Tm2Ti2O7 (space group Fd-3m), V on Tm's site; ML-hybrid DFT (HSE06) (remark: further charges may be stable; 4f levels left out); acceptor ionization energy (0/-1) 3.1 eV
(112) tetragonal Cs₆LiTl₃I₁₄ surface (space group P4mm, tetragonal); ML-DFT (r2SCAN); vacuum work function 5.2 eV
rhenium (0001) on a cubic copper(I) iodide (110) substrate; ML-r2SCAN+rVV10 (remark: this method failed a lab check); work of separation per unit area 1.5 J/m2
orthorhombic MgZn₂S₃ (space group Cmc2₁, orthorhombic); ML-r2SCANh; low-frequency dielectric constant 7
amorphous Sb5Se71La24; ML-DFT (r2SCAN) (remark: a learned potential made the glass); static dielectric constant ε_0 22
triclinic Y₇BOs₃O₂₄ (space group P1̄, triclinic); ML-r2SCAN+rVV10, averaged at 300 K; direction-averaged hole mass 8 m₀
monoclinic Mg₃Be₇H₂₀ (space group P2₁, monoclinic); ML-DFT (r2SCAN); predicted bandgap energy 5.0 eV
trigonal Rb₃In₁₅Se₈S₁₆ (space group P3̄m1, trigonal); ML-DFT (r2SCAN); bulk elastic modulus 33 GPa
triclinic Rb₂SbO(OH)₅ (space group P1̄, triclinic); ML-DFT (r2SCAN); average linear thermal expansion coefficient at 300 K 26 ppm/°C
(110) cubic K₂AgBr₃ surface (space group I2₁3, cubic); ML-DFT (r2SCAN); ionization potential (IP) 5.7 eV
amorphous Si56Sc22Ta12Ti10 oxynitride with 37% N; ML-DFT (r2SCAN) (remark: a learned potential made the glass); E_form -2.3 eV atom⁻¹
indium phosphide–a-Sc₀.₆Sn₀.₄O₁.₇ interface; ML-r2SCAN with hybrid band edges (remark: a learned potential made the glass; this method failed a lab check); ΔE_c (insulator minus the semiconductor) 1.1 eV
cubic Zn₈Se₇S (space group F4̄3m, cubic); ML-DFT (r2SCAN); low-frequency dielectric constant 9
tetragonal MgPdTeO₆ (space group P4₂nm, tetragonal); ML-DFT (r2SCAN); E_form -1.3 eV atom⁻¹
amorphous Ga49Hf26Ge21Zr4 oxide; ML-r2SCAN+rVV10 (remark: a learned potential made the glass); density ρ 6.2 g/cc
SrIn6Au2 (space group P4/mmm); ML-DFT (r2SCAN); plasma energy 5.9 eV
tetragonal zinc diphosphide (space group P4₃2₁2, tetragonal), O dopant on a P site; ML-hybrid DFT (HSE06) (remark: further charges may be stable); (+1/0) donor level above the valence band 1.1 eV
monoclinic Hf₅In₄Fe₄Ni₂Rh₅ (space group P2/c, monoclinic); ML-DFT (r2SCAN); plasma energy 2.4 eV
tetragonal Br₄Au₄Ge (space group I4/mmm, tetragonal); ML-DFT (r2SCAN); shear modulus 6 GPa
a-Ge–Te–Se (43 at.% Ge, 39 at.% Te and 18 at.% Se); ML-hybrid DFT (HSE06) (remark: a learned potential made the glass); predicted band gap (tail states excluded) 1.4 eV
V3B2 on diamond(001); ML-r2SCAN with HSE06 band edges (remark: this method failed a lab check); Schottky barrier height for electrons 3.9 eV
monoclinic K₂Ra₂BaO₄ (space group C2/m, monoclinic); ML-DFT (r2SCAN); shear modulus 17 GPa
La0.5Bi0.5GaO3/LaScO3 on SrTiO3(001); an ML model of a dielectric-dependent hybrid + SOC (remark: this method failed a lab check); barrier height for holes going from the first layer to the second layer 0.6 eV
Te in Cu at 650 K; ML-DFT (r2SCAN); Gibbs free energy of grain boundary segregation -0.9 eV